compound	symmetry	system	functional	remark	result
RbSbO2F2	Pnma	-	ML-DFT-r2SCAN	without LO-TO splitting	highest phonon wavenumber at q = 0 (without LO–TO splitting) 806 cm^-1
BeCu in contact with c-BN(001)	-	-	ML-DFT-r2SCAN	-	areal energy density of the interface 3.0 J/m2
amorphous Y0.85Zr0.15O1.29N0.19	-	-	ML-r2SCAN+rVV10	a learned potential made the glass	density (d) 5.1 g/cm³
NaAgV2Mo2O12	Cm	-	ML-DD-r2SCANH with spin-orbit coupling	-	predicted E_g 3.2 eV
amorphous Ga0.55La0.45O1.37N0.09	-	-	ML-DFT-r2SCAN	a learned potential made the glass	form. energy -2.8 eV atom⁻¹
amorphous La2O3-ZrO2-Nb2O5-HfO2 (molar ratio 53.6:36.8:6.4:3.2)	-	-	ML-r2SCAN+rVV10	a learned potential made the glass	energy of formation from the elements -3.7 eV atom⁻¹
film of Co2MnSn(100) [Fm-3m] on LaBr3(10-11) [P63/m]	-	-	ML-r2SCAN+rVV10 with HSE06 band edges	this method failed a lab check	φ_Bn 1.3 eV
WO(PO4)	C222	-	ML-DFT-HSE06	-	optical permittivity ε_opt 4.0
U2CN2	P-3m1	(0001) surface	ML-DFT-r2SCAN	-	electron work function 4.1 eV
Y12Ni6Sb	Im-3	-	ML-DFT-r2SCAN	-	compression modulus 60 GPa
CdSe(0001)A [P63mc] covered by Ba2CaWO6(112) [I4/m]	-	-	ML-r2SCAN+rVV10 with HSE06 band edges	-	valence band discontinuity ΔE_v (positive if higher in the film) -1.9 eV
IBeSi	P63/mmc	-	ML-DFT-PBEsol	-	formation energy per atom 0.0 eV atom⁻¹